Estimates, from a fitted model

# ML-estimated direct gap [eV]; ML-estimated melting point [K]; ML-estimated formation enthalpy [eV atom⁻¹]; ML-estimated forbidden gap [eV]
Cu4Ge3Se16V4Zn2, 1.11 1143 -0.57 1.08
Tl<sub>4</sub>SnHg<sub>2</sub>Te<sub>6</sub>Se<sub>4</sub>, 0.91 752 -0.26 0.79
Cs<sub>2</sub>MnO<sub>2</sub>, 2.81 1090 -1.7 2.61
LaHf<sub>2</sub>N<sub>2</sub>F<sub>5</sub>, 4.43 1735 -3.3 3.68
Nd<sub>2</sub>Ta<sub>2</sub>O<sub>7</sub>Br<sub>2</sub>, 4.19 1821 -3.2 3.81
CaTe<sub>0.75</sub>S<sub>0.25</sub>, 3.64 2124 -2.0 3.64
CaCu<sub>3</sub>Zr<sub>4</sub>O<sub>12</sub>, 2.42 2059 -2.9 2.10
RbSrBr<sub>3</sub>, 6.27 966 -2.3 6.26
Ag$_2$C$_8$N$_7$Tb, 5.55 585 0.22 4.76
Rb<sub>6</sub>Co<sub>2</sub>Se<sub>5</sub>, 2.04 1003 -1.1 1.79
Ta<sub>0.3</sub>Pt<sub>0.5</sub>N<sub>0.5</sub>O<sub>1.7</sub>, 2.04 1151 -1.1 1.90
AgGaS<sub>0.1</sub>Se<sub>1.9</sub>, 1.58 1113 -0.52 1.82
Ho<sub>3</sub>CuGeSe<sub>7</sub>, 1.98 1424 -1.4 1.82
CdZnGe<sub>2</sub>Sb<sub>4</sub>, 0.56 731 -0.04 0.40
CoDyCuSe<sub>3</sub>, 1.01 1313 -1.0 0.92
IrSi3Bi3, 0.61 986 -0.11 0.33